Learned estimates of DFT results for real and hypothetical materials (not simulated directly):

According to ML-r2SCAN, AuNiNb6(321) [Pm-3, No. 200] has a specific surface energy of 2.4 J/m2.

At the ML-r2SCAN, quasi-harmonic to first order level, PtLaSbO6 [P312, No. 149] shows a mean linear thermal expansion coefficient at 300 K from r2SCAN of 3 10⁻⁶/K.

At the ML-r2SCAN+rVV10 with HSE06 band edges level, I4/mmm In(101) on Cmc21 Bi2GeO5(110) (remark: this method failed a lab check) shows an electron barrier height of 0.6 eV.

According to ML-r2SCAN+rVV10 with HSE06 band edges, an Ag (111) (Fm-3m)/Bi2Te3 (0001) (R-3m) stack (remark: this method failed a lab check) has an electron barrier height of -0.9 eV.

At the ML-r2SCAN+rVV10 with HSE06 band edges level, Pm-3m Ca3SnO(110) on F-43m BP(110) shows a valence band lineup (Ca3SnO measured from BP) of 1.4 eV.

According to ML-r2SCAN+rVV10, Eu2MnSe4 [P-3] has an estimated band gap of 0.0 eV.

According to ML-r2SCAN, Cu2Pd3Sc [Cmmm, No. 65] has an average linear thermal expansion coefficient at 300 K of 13 10⁻⁶/K.

According to ML-HSE06 with spin-orbit coupling where it matters, averaged at 300 K, over all directions, W18Sn6Ca6S47 [Cmc21, No. 36] has an avg. mh* at the HSE06 level of 1.7 mₑ.

According to ML-r2SCAN, Sc4AgZn5 [P4/mmm] has an estimated band gap of 0.0 eV.

At the ML-r2SCAN+D3 level, OsBr3 [P63/mcm] shows a shear modulus G of 9 GPa.

According to ML-r2SCAN, Ga3In3Zn3Te4Se8 [Cmm2, No. 35] has a shear modulus G of 20 GPa.

At the ML-r2SCAN level, TaTiBaKO6 [F-43m, No. 216] shows a r2SCAN-calculated ε_inf of 5.5.

According to ML-HSE06, P2W2O11 [R-3m, No. 166] has an optical dielectric constant of 3.8.

According to ML-r2SCAN+rVV10, a-Zr-Ga-O (cation ratio Zr:Ga = 82:18) (remark: a learned potential made the glass) has a gravimetric density of 5.5 g/cm3.

At the ML-r2SCAN+rVV10 level, Rb3Bi2PuS6 [C2/m] shows a bulk modulus B0 of 41 GPa.

At the ML-HSE06 level, Ga21Al14Te15As15N10 [R3m, No. 160] shows an estimated band gap of 1.1 eV.

At the ML-HSE06 level, amorphous silicon yttrium aluminum oxide (Si0.52Y0.31Al0.17O1.76) (remark: a learned potential made the glass) shows an estimated bandgap with tail states of 5.8 eV.

At the ML-r2SCAN+rVV10 level, the (10-11) surface of CaAs2F8 [P321] shows a VBM depth below vacuum of 7.6 eV.

According to ML-r2SCAN+rVV10, LuKGeSe3 [P21/m, No. 11] has an effective mass of electrons of 0.4 mₑ.

According to ML-HSE06 with spin-orbit coupling where it matters, over all directions, Ra3HfSiO7 [I4/mmm] has an effective mass of electrons of 0.5 mₑ.

According to ML-r2SCAN+rVV10 with HSE06 band edges, a Ti3Al (0001) (P63/mmc)/Cd2GeAs4 (100) (Pnma) stack, fit 3 (remark: this method failed a lab check) has an electron barrier height of 0.5 eV.

According to ML-HSE06 on a learned potential's paths, O diffusion via vacancies in C16H12N3O4Re [P-1, No. 2] (ion charge: -2, path: the easiest) has a migration energy of 1.3 eV.

At the ML-HSE06 level, the point defect Mg_Cu in CuYOSe [P4/nmm, No. 129] (remark: further charges may be stable) shows a donor level (0/+1) above Ev of 2.3 eV.

At the ML model of the study of adsorption in HSE06+D4 (starting from r2SCAN's structures) level, P4Mo3Fe(001) [Pmmm, No. 47] shows an O adsorption energy (HSE06+D4) of -0.4 eV.